A fitted model's guesses:

Formula; Functional; Remark; W_sep (unrelaxed) [J m⁻²]
BaMo on amorphous Al2O3; ML-DFT-r2SCAN; a learned potential made the glass; 2.13
AlCr on an amorphous Al₂O₃ substrate, with 2 O/nm² at the interface; ML-DFT-r2SCAN; a learned potential made the glass; 1.93
Ti3Tc on amorphous HfO2; ML-DFT-r2SCAN; a learned potential made the glass; 3.75
crystalline YIn on an amorphous SiO₂ substrate; ML-DFT-r2SCAN; a learned potential made the glass; 2.33
Zr₃Ni on an amorphous HfSiO₄ substrate; ML-DFT-r2SCAN; a learned potential made the glass; 2.72
Ba3Sr on amorphous ZrO2 with 2 O/nm² between them; ML-DFT-r2SCAN; a learned potential made the glass; 3.21
crystalline TaZrC₂ on an amorphous Al₂O₃ substrate, with 2 O/nm² at the interface; ML-DFT-r2SCAN; a learned potential made the glass; 3.09
crystalline OsTaN2 on amorphous ZrO2; ML-DFT-r2SCAN; a learned potential made the glass; 1.66
BaLa on an amorphous SiO₂ substrate; ML-DFT-r2SCAN; a learned potential made the glass; 2.84
crystalline ZrNb on an amorphous ZrO₂ substrate, with 2 O/nm² at the interface; ML-DFT-r2SCAN; a learned potential made the glass; 3.82
Ir3Ti on amorphous HfO2 with 7 O/nm² between them; ML-DFT-r2SCAN; a learned potential made the glass; 3.44
crystalline Nb₃Ru on an amorphous Al₂O₃ substrate; ML-DFT-r2SCAN; a learned potential made the glass; 2.91
Al₃Ni on an amorphous Al₂O₃ substrate; ML-DFT-r2SCAN; a learned potential made the glass; 1.49
Ta₃Fe on an amorphous Al₂O₃ substrate; ML-DFT-r2SCAN; a learned potential made the glass; 3.01
V3Si on amorphous HfO2; ML-DFT-r2SCAN; a learned potential made the glass; 2.78
largely disordered RuHf on an amorphous Al₂O₃ substrate; ML-DFT-r2SCAN; a learned potential made the glass; 3.97